crystal & space group & case & method & tensile surface stress averaged over directions [N/m] \\
\hline
GaAg2Mg2 & C2/c, monoclinic & (010) surface & ML-r2SCAN meta-GGA & 0.96 \\
Pd2KSe3 & P-3, trigonal & (10-11) surface & ML-r2SCAN meta-GGA & 0.24 \\
K3Nb3O12B2 & P-62m, hexagonal & (10-10) surface & ML-r2SCAN meta-GGA & 2.14 \\
Sb2TeSe2 & C2/m, monoclinic & (001) surface & ML-r²SCAN+rVV10 & 0.11 \\
GaNaTeS & I2_12_12_1, orthorhombic & (102) surface & ML-r²SCAN+rVV10 & 0.25 \\
Fe21Mo2B6 & Fm-3m, cubic & (211) surface & ML-r2SCAN meta-GGA & 1.75 \\
PbCa3S4 & C2/m, monoclinic & (40-3) surface & ML-r²SCAN+rVV10 & 0.77 \\
ZnCo2Y6 & Immm, orthorhombic & (100) surface & ML-r2SCAN meta-GGA & 0.69 \\